ML estimates for possibly hypothetical materials (not calculations):

formula & space group & system & theory & remark & result \\
\hline
a-Al2O3 covered by crystalline Ir3Cu & - & - & ML-r2SCAN & a learned potential made the glass; this method failed a lab check & effective metal work function 5.22 eV \\
Ce3GaSe2 & I4/mmm & - & ML-r2SCAN & - & room-temperature resistivity 52 μΩ cm \\
CdSnP2(100) deposited on K2MgH4(001) & - & - & ML-r²SCAN+rVV10 with HSE06 band edges & - & valence band offset (CdSnP2 relative to K2MgH4) 1.34 eV \\
magnesium dititanate & No. 9 & O vacancy & ML-DD-RSH-CAM & further charges may be stable & transition level ε(+/0) measured from the VBM 5.04 eV \\
PbSnSe4 & No. 60 & - & ML-HSE06 & - & estimated band gap E_g 0.55 eV \\
HfFe & No. 221 & - & ML-r2SCAN & - & room-temperature resistivity 7.7 μΩ cm \\
LaTe deposited on AlGaN2(0001) & - & - & ML-r²SCAN with HSE06 band edges & this method failed a lab check & n-type SBH 0.47 eV \\
BaZnSe2 & Pmc21 & - & ML-r²SCAN and r²SCAN+rVV10 & - & static k value 12.9 \\
amorphous Si81Co12Al7 oxynitride with 43% N & - & - & ML-r2SCAN & a learned potential made the glass & static relative permittivity 6.80 \\
(11-21)-oriented LaPd5 surface & No. 191 & - & ML-r2SCAN & - & WF 4.24 eV \\
Pt3Sn(111) coating on V-terminated VB2(0001) (aluminium diboride type) & - & - & ML-r²SCAN+rVV10 & this method failed a lab check & work of separation W_sep 4.85 J m⁻² \\
(110)-oriented bismuth monoselenide surface & No. 58 & from the bulk band edges & ML-HSE06 & - & VBM depth below vacuum 5.00 eV \\
Ag9Se8 & R3m & - & ML-r²SCAN+rVV10 & - & heat of formation -0.03 eV atom⁻¹ \\
TmGaSi & No. 189 & vacancy-mediated Tm self-diffusion, path: the easiest & ML-r²SCAN on a learned potential's paths & - & E_mig 2.53 eV \\
S20H16Ta2 & No. 2 & - & ML-r²SCAN+rVV10 & - & effective hole mass 6.2 m₀ \\
(112)-oriented Y2Ag surface & No. 140 & - & ML-r2SCAN & - & surface energy σ 1.07 J m⁻² \\
P63mc InN(10-10) on Fm-3m PbS(100) & - & - & ML-r²SCAN+rVV10 with HSE06 band edges & - & valence band offset (InN relative to PbS) -1.15 eV \\
a-HfO2 covered by crystalline Nb3Al & - & - & ML-r2SCAN & a learned potential made the glass & unrelaxed work of separation 2.79 J m⁻² \\
Cd0.4375Zn0.5625S–Ge heterointerface grown on GaAs(001) & - & - & ML-HSE06 + spin-orbit coupling & this method failed a lab check & conduction band offset (Ge relative to Zn0.5625Cd0.4375S) 0.16 eV \\
Ag3SnAs7 & P21/m & Ag on As's site & ML-HSE06 & further charges may be stable & transition level ε(+/0) measured from the VBM 0.12 eV \\
bilayer Ti2PS2 & - & - & ML-r²SCAN+rVV10 & this method failed a lab check & ideal work of separation 0.371 J m⁻² \\
Y in an hcp Co matrix (T = 500 K) & - & - & ML-r2SCAN & - & Gibbs free energy of grain boundary segregation -1.38 eV \\
BaCaY2Rh & No. 149 & - & ML-r2SCAN & - & ω_p 1.96 eV \\
LaSm2Th4N7 & No. 194 & - & ML-HSE06 & - & heat of formation -1.55 eV atom⁻¹ \\
CaAg2Bi2 & Cmcm & (112) surface & ML-r²SCAN+rVV10 & - & surface energy σ 0.73 J m⁻² \\
Mn3Be & No. 194 & pair of Be_Mn and Mn_Be antisite defects, charge: 0 & ML-r2SCAN & - & energy cost of swapping two nearby atoms 0.43 eV \\
gallium phosphide & No. 186 & Si-for-P substitution & ML-r²SCAN with HSE06 band edges & further charges may be stable & transition level ε(0/-) measured from the VBM 0.12 eV \\
Sb–Te–S glass (28 at.% Sb, 68 at.% Te and 4 at.% S) & - & - & ML-r²SCAN with HSE06's shift & a learned potential made the glass; this method failed a lab check & estimated E_g (Tauc) 0.55 eV \\
NH4LaBP2O8(OH) & No. 14 & - & ML-r2SCAN & - & effective hole mass 12.4 m₀ \\
rubidium dichromate & No. 193 & - & ML-HSE06 & - & high-frequency dielectric constant 2.69 \\
Co–Fe–Cr–B glass (35 at.% Co, 33 at.% Fe, 10 at.% Cr and 22 at.% B) & - & - & ML-r2SCAN & a learned potential made the glass & mass density (ρ) 7.61 g/cm³ \\
tin titanium oxide glass (Sn0.5Ti0.5O2) & - & - & ML-r²SCAN with HSE06's shift & a learned potential made the glass; this method failed a lab check & estimated E_g (Tauc) 3.71 eV \\